Estimated by a model fitted to DFT

rhombohedral Y2C(0001) on rhombohedral AlF3(0001) by ML-r2SCAN+rVV10 (remark: this method failed a lab check: work of separation) => work of separation 1.77 J m⁻²
trigonal Sc2C(10-10) on cubic NaCl(100) by ML-r2SCAN+rVV10 (remark: this method failed a lab check: work of separation) => work of separation 0.53 J m⁻²
P21/c La2Si2O7(011) on P21/c TaON(100) by ML-r2SCAN+rVV10 => work of separation 0.86 J m⁻²
tetragonal TiAl(101) on cubic MgAg(110) by ML-r2SCAN+rVV10 => work of separation 2.29 J m⁻²
CrB-type TaB(111) on orthorhombic BaSiN2(010) by ML-r2SCAN+rVV10 (remark: this method failed a lab check: work of separation) => work of separation 0.79 J m⁻²
orthorhombic LiC(101) on cubic CdF2(110) by ML-r2SCAN+rVV10 => work of separation 1.23 J m⁻²
bcc Cs(100) on orthorhombic CaCl2(110) by ML-r2SCAN+rVV10 (remark: this method failed a lab check: work of separation) => work of separation 0.3 J m⁻²
cubic LaNi2(111) on cubic HfRu(110) by ML-r2SCAN+rVV10 => work of separation 3.13 J m⁻²
D03 LaMg3(100) on tetragonal TiGa3(001) by ML-r2SCAN+rVV10 => work of separation 2.16 J m⁻²
oP10-CrB4(001) on B2 VTc(110) by ML-r2SCAN+rVV10 => work of separation 5.24 J m⁻²
β′-TaRu(110) on hexagonal Tc(10-10) by ML-r2SCAN+rVV10 => work of separation 5.21 J m⁻²
Fm-3m LaBi(100) on P3121 GaPO4(10-12) by ML-r2SCAN+rVV10 (remark: this method failed a lab check: work of separation) => work of separation 1.64 J m⁻²